Estimated by a model fitted to DFT

ML-predicted HSE06 gives La replacing a Zr atom paired with Mg on the Zr site in HfZrO4 [Pc] (an ordered alloy) (remark: shallow levels aren't counted) a +1/0 thermodynamic level below the CBM of 4.95 eV.
estimated HSE06 gives the nearest-neighbour pair of the P_O substitutional defect and Sb substituting for Ge in rutile GeO2 (remark: shallow levels aren't counted) a CBM-referenced depth of ε(+4/+2) of 2.85 eV.